Surrogate-model predictions

crystal  functional  remark  work of separation [J/m²]
Au(110)/Li2Te(110) interface  surrogate r2SCAN+rVV10  this method failed a lab check: work of separation  1.1
Fm-3m SrS(100) on Fm-3m CaSe(100)  surrogate r2SCAN+rVV10  -  1.09